Surrogate-model predictions for possibly hypothetical materials (not simulated directly)

- junction between AlAsSb (12.5% Sb) and AlAs, (110) orientation, at the in-plane lattice constant of Ge: ML-HSE06 + SOC (remark: this method failed a lab check) barrier height for holes going from AlAs0.875Sb0.125 to AlAs 0.32 eV
- junction between Al0.1875Ga0.8125As0.875P0.125 and InAlAs (25% In), (001) orientation, at the in-plane lattice constant of GaAs: ML-HSE06 + SOC (remark: this method failed a lab check) barrier height for holes going from Al0.1875Ga0.8125As0.875P0.125 to In0.25Al0.75As 0.17 eV
- La6SmMg3Ni2Ge8 (P4/mbm): ML-r2SCAN room-temperature resistivity 107 micro-ohm cm
- Mg8PtAu2C (Amm2): ML-r2SCAN estimated band-gap energy 0.00 eV
- Pt(001) deposited on rutile-type OsO2(101): ML-r²SCAN+rVV10 (remark: this method failed a lab check) work of interfacial separation per unit area 2.40 J/m^2
- Ca3SiO (Pm-3m), (110) surface, from the bulk band edges: ML-r2SCAN IP 1.72 eV
- Nb2Cr4Zn3C3 (C2/c): ML-r2SCAN heat of formation -0.21 eV atom⁻¹
- trigonal SrMg2As2(10-11) covered by orthorhombic RuB2(001): ML-r²SCAN+rVV10 with HSE06 band edges (remark: this method failed a lab check) n-SBH 0.64 eV
- SrAl2Te2S2 (R-3m), temperature: 300: ML-r²SCAN+rVV10 directionally averaged lattice thermal conductivity κl at room temperature for a monoisotopic composition (Peierls–Boltzmann equation, r2SCAN) 5.1 W/(m·K)
- amorphous 41ZnO-40SnO2-19MgO (mol%): ML-r²SCAN+rVV10 (remark: a learned potential made the glass) mass density (ρ) 5.77 g/cc
- In3Ca deposited on a-HfSiO4: ML-r2SCAN (remark: a learned potential made the glass) work of adhesion Wad for rigid separation 1.38 J/m^2
- La2Ni3ZnSb4 (P-4m2): ML-r2SCAN elastic shear modulus 35.8 GPa
- MgMo2O4 (Fd-3m): ML-PBEsol+U (remark: without LO-TO splitting) highest Γ-point phonon frequency 614 cm⁻¹
- Ba5Mg2TiW2O15 (I4/m), O-site H: ML-HSE06 (remark: further charges may be stable) E(+1/0) - E_VBM 3.58 eV
- InTi2N2 (P4/nmm): ML-r²SCAN, quasi-harmonic to first order αV/3 at room temperature (r2SCAN) 10.1 10⁻⁶/K
- Y12Se5S5 (C2/m): ML-r2SCAN room-temperature resistivity 88 micro-ohm cm
- Sc6NiPt3Rh2 (Immm): ML-r2SCAN estimated band-gap energy 0.00 eV
- Cs2RbSm2Rh5S12 (P-421m): ML-r²SCAN+rVV10 conduction-band effective mass 0.68 m0
- amorphous 61.3Al2O3·38.7SrO: ML-r²SCAN+rVV10 (remark: a learned potential made the glass) Young's modulus E 101 GPa
- C7H5Cl5OTi (P-1): ML-r²SCAN+rVV10 B0 11.4 GPa
- LaAuZn (P-6m2): ML-r2SCAN heat of formation -0.71 eV atom⁻¹
- TeMoO5 (C2/c): ML-r²SCAN+U heat of formation -1.53 eV atom⁻¹
- amorphous 71SnO2·19.7ZnO·9.3In2O3: ML-r²SCAN+rVV10 (remark: a learned potential made the glass) mass density (ρ) 6.53 g/cc
- cubic GaN(100) covered by AuCu3-type TmIn3(100), coincidence cell 2: ML-r²SCAN+rVV10 with HSE06 band edges (remark: this method failed a lab check; 4f levels left out) n-SBH 0.94 eV